Predictions of a model fitted to DFT for real and hypothetical materials (not first-principles results):

Calculations on a (100)-oriented surface of Al4Lu9Pr3Se6O18 (P2, #3) (from the bulk band edges) with ML-HSE06 hybrid DFT (remark: 4f levels left out) yield an ionization potential of 5.15 eV.

Calculations on Cu2WMoO8 (P-1) with ML-HSE06 hybrid DFT yield a predicted band gap of 3.16 eV.